Estimates for ideal, clean interfaces

- hexagonal Ti₂AlC(0001)/orthorhombic Ni₃B(011): ML-r2SCAN+rVV10 work of separation W_sep 5.1 J m⁻²
- cubic LaSn₃(110)/full-Heusler Co₂FeAl(110): ML-r2SCAN+rVV10 work of separation W_sep 2.4 J m⁻²